| Compound | Space group | Method | Remark | Result |
|---|---|---|---|---|
| RhCuO3 | P212121 | ML-r²SCAN+U | - | shear modulus 74 GPa |
| Tl4(TeO3)3 | P31 | ML-DFT-r2SCAN | - | electronic permittivity by r2SCAN 4.48 |
| Ti2MnNiRh2Al2 | P-4m2 | ML-DFT-r2SCAN | - | plasma frequency 2.98 eV |
| I4/mmm NbPd3(112) on P3121 AlAsO4(0001) | - | ML-r²SCAN+rVV10 | this method failed a lab check | work of separation 1.81 J/m² |